Approximate values from a learned model for real and hypothetical materials (not simulated directly):

We ran ML-HSE06 with spin–orbit coupling on the interface of AlₓGa₁₋ₓN (x = 0.1875) with In₀.₀₆₂₅Al₀.₆₈₇₅Ga₀.₂₅N, strained to GaN (0001) (remark: this method failed a lab check) and found that its electron barrier from the first layer into the second is 0.39 eV.